Calculated results with some random noise added

approximate HSE06 gives the C_O-P_Si complex in alpha-quartz SiO2 (remark: the host may rearrange around C_O–P_Si(+3); C_O–P_Si(+3) may not be converged) a location of ε(+3/+1) above the valence band edge of 0.98 eV. approximate HSE06 predicts that the nearest-neighbour configuration of Ga at a site normally held by Si and Be occupying one Si site in 4H-SiC in P63mc (remark: Be_Si–Ga_Si(+1) may not be converged; at or just beyond a band edge in HSE06) has a ε(+1/0) above the valence band maximum of 0.29 eV. approximate HSE06 gives the C_Si-Zn_Si pair in silicon a binding energy for all-neutral constituents of 0.63 eV. approximate HSE06 predicts that Zr on interstitial sites in charge state +2 in HfO2 in Pca21 (polar orthorhombic, unpaired electrons: 2) (remark: The search reached its limit of time before it had tried every likely hop, so a lower path is likelier than usual; r2SCAN's barrier changed by +0.51 eV from the smaller supercell to the larger, so it may not be converged in the cell's size; If the spin changes on the way, to 0 unpaired electrons, the barrier in r2SCAN could be as low as 2.00 eV; If the spin changes on the way, to 0 unpaired electrons, the barrier in HSE06 could be as low as 2.05 eV) has a migration energy (within the (0 1 0) plane) of 2.68 eV. approximate HSE06 predicts that substitutional Sc on the Al site paired with N at an interstitial site at nearest-neighbour distance in wurtzite AlN has a E_C − ε(-1/-3) of 0.93 eV. approximate HSE06 gives an interstitial H atom directly beside F occupying one O site in B1 MgO a fixed-charge binding energy (q = 0) of 1.67 eV. approximate HSE06 gives a complex of manganese in place of one gallium atom and an extra, interstitial fluorine atom in wurtzite GaN (remark: Mn_Ga–F_i can rearrange into a lower defect; F_i can rearrange into a lower defect) a binding energy (positive if they attract) (Mn_Ga(-1) + F_i(-1) → Mn_Ga–F_i(-2)) of -0.26 eV.